Machine-learning estimates for known or invented materials (not first-principles results)

compound & method & unrelaxed interfacial cleavage energy [J/m^2] \\
\hline
monolayer MoTe2 on Mo(110) & ML-r2SCAN+rVV10 & 1.59 \\
ZrSiSe/1L-PbI₂ junction & ML-r2SCAN+rVV10 & 0.21 \\